Crystal & Theory & Remark & Conduction-band offset ΔE_c (CaO relative to GaSb) [eV] \\
\hline
a-CaO/GaSb gate stack & ML-r2SCAN with hybrid band edges & a learned potential made the glass; this method failed a lab check & 1.60 \\